Estimated by a model fitted to DFT

ML-estimated r2SCAN+rVV10 run on 2H-AgAlO2(10-10) on top of brownmillerite Ba2In2O5(100) finished: work of separation = 1.31 J/m²
ML-estimated r2SCAN+rVV10 run on cubic NiAl(110) on top of orthorhombic LaInO3(100) (remark: this method failed a lab check: work of separation) finished: work of separation = 1.68 J/m²
ML-estimated r2SCAN+rVV10 run on tetragonal Sr2Nb5O9(001) on top of tetragonal ThOS(001) (remark: this method failed a lab check: work of separation) finished: work of separation = 1.47 J/m²
ML-estimated r2SCAN+rVV10 run on hcp Os(0001) on top of orthorhombic NbB(010) finished: work of separation = 5.43 J/m²
ML-estimated r2SCAN+rVV10 run on Pnma SnSe(100) on P-4m2 InGaSb2(112) [zincblende (110)] finished: work of separation = 0.29 J/m²
ML-estimated r2SCAN+rVV10 run on orthorhombic HfSi(001) on top of hexagonal ZnO(11-20) (remark: this method failed a lab check: work of separation) finished: work of separation = 1.8 J/m²
ML-estimated r2SCAN+rVV10 run on Pm-3m CuAu3(110) on P-4m2 AlInAs2(112) [zincblende (110)] (remark: this method failed a lab check: work of separation) finished: work of separation = 1.74 J/m²
ML-estimated r2SCAN+rVV10 run on hexagonal Tb(10-11) on top of bcc Mo(110) finished: work of separation = 3.27 J/m²
ML-estimated r2SCAN+rVV10 run on hexagonal C(0001) on top of tetragonal Cu2ZnGeSe4(101) (remark: this method failed a lab check: work of separation) finished: work of separation = 0.23 J/m²
ML-estimated r2SCAN+rVV10 run on orthorhombic Gd3GaO6(110) on top of cubic SrO(100) finished: work of separation = 1.1 J/m²
ML-estimated r2SCAN+rVV10 run on kagome CoSn(0001) on top of hexagonal Ti(0001) finished: work of separation = 5.11 J/m²
ML-estimated r2SCAN+rVV10 run on CsCl-type NdHg(111) on top of L12 VIr3(111) finished: work of separation = 3.44 J/m²